## Pt (Fm-3m), dilute Ni solute
ML-r2SCAN results
heat of solution from its element: -0.4 eV

## Ta (Im-3m), P as a dilute alloying solute
ML-r2SCAN results
heat of solution from its element: -0.7 eV

## Bi (R-3m), Al as a dilute alloying solute
ML-r2SCAN+rVV10 results
heat of solution from its element: 0.8 eV

## Au, Mo as a dilute alloying solute
ML-r2SCAN results
heat of solution from its element: 1.4 eV